Properties predicted by machine learning for known or invented materials

## amorphous Sr0.7Nb0.3O1.45 on GaN
ML-r2SCAN with hybrid band edges results
remark: a learned potential made the glass; this method failed a lab check
ΔEc (Sr0.7Nb0.3O1.45 relative to GaN): 1.54 eV

## 1L-WSe2 with an a-Ga2Si2O7 overlayer
ML-r2SCAN with hybrid band edges results
remark: a learned potential made the glass; this method failed a lab check
ΔEc (Ga2Si2O7 relative to WSe2): 0.38 eV